Surrogate-model predictions

Cd on Ga's site next to Li on Ga's site in β-Ga2O3 was studied in surrogate HSE06 (remark: shallow levels aren't counted), where its ε(0/-1) referenced to the valence band edge equals 1.58 eV.
A Ga_Hf substitution beside a Be atom occupying a Hf site in HfZrO4 in Pc (an ordered alloy) was studied in surrogate HSE06 (remark: shallow levels aren't counted), where its 0/-1 ionization level above the VBM equals 1.07 eV.